Surrogate-model predictions

| Crystal | Case | Method | Complex binding energy for total charge +2 [eV] |
|---|---|---|---|
| monoclinic HfO2 | Mn interstitial as a nearest neighbour of interstitial Fe | ML-predicted HSE06 | 0.22 |